Task: estimate the ML-r²SCAN result for the (021) surface of Sr7NbSi2N9 (space group Cmmm) (from the bulk band edges).
Answer: VBM depth below vacuum 2.3 eV

Q: What does ML-r²SCAN give for the (001) surface of InV3O8 (space group P21/m) (from the bulk band edges)?
A: The VBM depth below vacuum is 6.3 eV.

Q: What does ML-r²SCAN give for the (201) surface plane of dicyanogen (space group No. 205) (from the bulk band edges)?
A: The VBM depth below vacuum is 9.0 eV.

Q: What does ML-r²SCAN+U give for the (110) surface plane of Ba2MnMoO6 (space group No. 225) (from the bulk band edges)?
A: The VBM depth below vacuum is 5.1 eV.

Q: What does ML-HSE06 give for the (001) surface plane of HoBiSe3 (space group No. 62) (from the bulk band edges) (remark: 4f levels left out)?
A: The VBM depth below vacuum is 6.0 eV.

Q: What does ML-HSE06 give for the (31-1) surface of FrHg5Cl11 (space group C2/m) (from the bulk band edges)?
A: The VBM depth below vacuum is 7.9 eV.

Task: estimate the ML-HSE06 result for the (001) surface of K3AuPb4 (space group Pmmn) (from the bulk band edges).
Answer: VBM depth below vacuum 2.7 eV

Q: What does ML-HSE06 give for the (10-14) surface plane of CsK(ClO4)2 (space group No. 166) (from the bulk band edges)?
A: The VBM depth below vacuum is 8.8 eV.

Task: estimate the ML-HSE06 result for the (012) surface plane of Nb2TeSe3I4 (space group No. 2) (from the bulk band edges).
Answer: VBM depth below vacuum 5.6 eV

Q: What does ML-r²SCAN+rVV10 give for the (100) surface of MgCd3Te4 (space group Amm2) (from the bulk band edges)?
A: The VBM depth below vacuum is 5.7 eV.

Task: estimate the ML-r²SCAN result for the (010) surface of Ho2OS2 (space group P21/c) (from the bulk band edges) (remark: 4f levels left out).
Answer: VBM depth below vacuum 6.1 eV

Q: What does ML-r²SCAN give for the (001) surface plane of CaYAuS3 (space group No. 63) (from the bulk band edges)?
A: The VBM depth below vacuum is 5.5 eV.

Q: What does ML-HSE06 give for the (10-1) surface plane of monoclinic silver(I,III) oxide (from the bulk band edges)?
A: The VBM depth below vacuum is 6.4 eV.

Q: What does ML-r²SCAN+rVV10 give for the (100) surface plane of Cs3K4NaTe4 (space group No. 62) (from the bulk band edges)?
A: The VBM depth below vacuum is 3.0 eV.

Task: estimate the ML-r²SCAN result for the (100) surface plane of Cs4FeRuO6 (space group No. 5) (from the bulk band edges).
Answer: VBM depth below vacuum 2.0 eV

Q: What does ML-HSE06 give for the (010) surface plane of gallium vanadate (space group No. 63) (from the bulk band edges)?
A: The VBM depth below vacuum is 10.0 eV.